Surrogate-model predictions

| formula | functional | remark | result |
|---|---|---|---|
| cubic LaNi₂(111)/orthorhombic SrCO₃(001) interface | ML-estimated r²SCAN+rVV10 | this method failed a lab check: work of separation | separation work 0.98 J m⁻² |
| monoclinic Nb₂Se₃(101̄)/tetragonal Nb₃Si(100) interface | ML-estimated r²SCAN+rVV10 | - | separation work 1.86 J m⁻² |
| rock salt-structured NaCl(001) covered by Ba(110) | ML-estimated r²SCAN+rVV10 | this method failed a lab check: a work of adhesion's change between two substrates | ideal work of separation (W_sep) 0.27 J m⁻² |
| C15 NdMg₂(110)/β-W(110) interface | ML-estimated r²SCAN+rVV10 | - | separation work 3.36 J m⁻² |
| F-43m ZrCoBi(110) on R3c BiAlO3(11-20) | ML-estimated r²SCAN+rVV10 | - | separation work 2.37 J m⁻² |
| rhombohedral Ga₂O₃(101̄1)/cubic PbSe(100) interface | ML-estimated r²SCAN+rVV10 | - | separation work 0.8 J m⁻² |
| tetragonal Ni₂B(101)/orthorhombic BaBr₂(001) interface | ML-estimated r²SCAN+rVV10 | this method failed a lab check: work of separation | separation work 0.77 J m⁻² |
| orthorhombic ThS₂(100)/zinc-blende AlSb(100) interface | ML-estimated r²SCAN+rVV10 | - | separation work 0.94 J m⁻² |
| orthorhombic Mo₂C(101)/MAX-phase Ti₂AlN(0001) interface | ML-estimated r²SCAN+rVV10 | - | separation work 4.88 J m⁻² |
| Pbcn Mo2C(101) on Imma BaAg2(011) | ML-estimated r²SCAN+rVV10 | - | separation work 2 J m⁻² |
| rhombohedral Ni₃Se₂(112̄0)/tetragonal Cu₂CdSiTe₄(103) interface | ML-estimated r²SCAN+rVV10 | this method failed a lab check: work of separation | separation work 1.56 J m⁻² |
| P42/mnm MgH2(110) on Fm-3m Li2Se(110) | ML-estimated r²SCAN+rVV10 | - | separation work 0.46 J m⁻² |
| P63/mmc Ti3AlC2(0001) on Pm-3m VRh3(100) | ML-estimated r²SCAN+rVV10 | - | separation work 5.34 J m⁻² |
| cubic ZrRu(110)/tetragonal ScVO₄(101) interface | ML-estimated r²SCAN+rVV10 | this method failed a lab check: work of separation | separation work 2.33 J m⁻² |
| monoclinic Ni₃Sn₄(100)/hexagonal Co(101̄1) interface | ML-estimated r²SCAN+rVV10 | - | separation work 3.08 J m⁻² |
| hcp Os(0001)/monoclinic MgWO₄(110) interface | ML-estimated r²SCAN+rVV10 | this method failed a lab check: work of separation | separation work 1.35 J m⁻² |